Surrogate-model predictions

| formula | method | remark | ideal work of separation (W_sep) [J/m²] |
|---|---|---|---|
| P-43n Ag3PO4(110) on P2/c ScTaO4(010) | ML-predicted r2SCAN+rVV10 | - | 0.96 |
| MgAg(100) deposited on TiN(100) | ML-predicted r2SCAN+rVV10 | - | 1.2 |
| Pt2B(10-10) deposited on TiRu(100) | ML-predicted r2SCAN+rVV10 | - | 4.97 |
| ZnWO4(110) deposited on Al5C3N(0001) | ML-predicted r2SCAN+rVV10 | - | 1.58 |
| Lu(10-10) deposited on Ta3B2(110) | ML-predicted r2SCAN+rVV10 | - | 4.44 |
| ScRh3(110) deposited on AlTi4N3(0001) | ML-predicted r2SCAN+rVV10 | - | 5.32 |
| P-3m1 Er2O2Se(0001) on Fm-3m CeO2(111) | ML-predicted r2SCAN+rVV10 | - | 2.24 |
| Pd4Se(100) deposited on cubic LaAlO3(110) | ML-predicted r2SCAN+rVV10 | this method failed a lab check: work of separation | 1.55 |
| Nb4O5(100) deposited on TlSbTe2(10-14) | ML-predicted r2SCAN+rVV10 | this method failed a lab check: work of separation | 2.13 |
| RuAl(100) deposited on Co2Al9(101) | ML-predicted r2SCAN+rVV10 | - | 5.95 |
| Ta4AlC3(0001) deposited on FeSn(10-10) | ML-predicted r2SCAN+rVV10 | - | 3.54 |
| TiH2(101) deposited on Pt6Si5(001) | ML-predicted r2SCAN+rVV10 | - | 2.39 |
| ZrTe3(001) deposited on MgAl2O4(110) | ML-predicted r2SCAN+rVV10 | this method failed a lab check: work of separation | 0.41 |
| InP(110) deposited on MgF2(101) | ML-predicted r2SCAN+rVV10 | - | 0.36 |
| Mo3Ga(110) deposited on ZrTe2(0001) | ML-predicted r2SCAN+rVV10 | - | 2.04 |
| Os(0001) deposited on Na2Se(110) | ML-predicted r2SCAN+rVV10 | this method failed a lab check: work of separation | 1.18 |